crystal, space group, case, theory, remark, (-1/0) CTL above the VBM [eV]
ZnP2S6, "C2/c, monoclinic", Co atom occupying a Zn lattice site, ML-r2SCAN with HSE06 band edges, further charges may be stable, 2.25
InAl7N8, "Cm, monoclinic", Sn atom occupying an In lattice site, ML-r2SCAN with HSE06 band edges, further charges may be stable, 4.25
Zr3SiO8, I-42m, Ga on Zr's site, ML-r2SCAN with HSE06 band edges, further charges may be stable, 0.89
Ga4SbAs3, "P-43m, cubic", Cr atom occupying a Ga lattice site, ML-DD-RSH-CAM, further charges may be stable, 0.47
Cu2HgSiSe3S, Cm, N on S's site, ML-DD-RSH-CAM, further charges may be stable, 0.65
Al2AsP, "R3m, rhombohedral", P vacancy defect, ML-hybrid DFT (HSE06), further charges may be stable, 1.48
ScGa7Se20, "Cm, monoclinic", Se vacancy defect, ML-r2SCAN with HSE06 band edges, further charges may be stable, 1.28
AlN, P63mc, Si on N's site, ML-hybrid DFT (HSE06), further charges may be stable, 3.00